Neural-network predictions for possibly hypothetical materials (not first-principles results)

With ML-r2SCAN+rVV10, we obtain for C28H22Cl2N4O8Re2 (P-1) a shear modulus of 5.4 GPa.